TiS2O6 (No. 2) | ML-r²SCAN+U | bulk modulus 29.1 GPa